Within ML-r²SCAN with HSE06 band edges, the NbAu2/4H-SiC(000-1) interface (remark: this method failed a lab check) is found to have an electron barrier of 1.54 eV.

Within ML-r²SCAN with HSE06 band edges, the Nb3In/α-Ga2O3(11-20) interface (remark: this method failed a lab check) is found to have an electron barrier of 0.43 eV.

the Ni2P/AlGaSb2(110) interface was studied in ML-r²SCAN with HSE06 band edges (remark: this method failed a lab check), where its electron barrier equals 0.42 eV.

Within ML-r²SCAN with HSE06 band edges, LaSn3 on AlN(000-1) (remark: this method failed a lab check) is found to have an electron barrier of 2.93 eV.

Within ML-r²SCAN with HSE06 band edges, the ZrAg/F-terminated diamond(110) interface (remark: this method failed a lab check) is found to have an electron barrier of 0.73 eV.

Within ML-r²SCAN with HSE06 band edges, the MgLa/c-BN(001) interface (remark: this method failed a lab check) is found to have an electron barrier of 3.43 eV.

Within ML-r²SCAN with HSE06 band edges, the IrSi/β-Ga2O3(001) interface (remark: this method failed a lab check) is found to have an electron barrier of 0.49 eV.

Within ML-r²SCAN with HSE06 band edges, the NbSi2/diamond(111) interface (remark: this method failed a lab check) is found to have an electron barrier of 4.16 eV.

LaTe on ZnO(000-1) was studied in ML-r²SCAN with HSE06 band edges (remark: this method failed a lab check), where its electron barrier equals 0.28 eV.

Within ML-r²SCAN with HSE06 band edges, the Hf3Ge2/c-BN(001) interface (remark: this method failed a lab check) is found to have an electron barrier of 3.07 eV.

Within ML-r²SCAN with HSE06 band edges, the ScSb/AlGaN2(10-10) interface (remark: this method failed a lab check) is found to have an electron barrier of 1.66 eV.

Within ML-r²SCAN with HSE06 band edges, the TiZn2/c-BN(110) interface (remark: this method failed a lab check) is found to have an electron barrier of 3.04 eV.

Within ML-r²SCAN with HSE06 band edges, the Ni2In/AlGaN2(0001) interface (remark: this method failed a lab check) is found to have an electron barrier of 1.49 eV.

IrGa on GaN(10-10) was studied in ML-r²SCAN with HSE06 band edges (remark: this method failed a lab check), where its electron barrier equals 1.05 eV.

the TaB/ZnSe(001) interface was studied in ML-r²SCAN with HSE06 band edges (remark: this method failed a lab check), where its electron barrier equals 1.23 eV.

the VB/Si(100) interface was studied in ML-r²SCAN with HSE06 band edges (remark: this method failed a lab check), where its electron barrier equals 0.51 eV.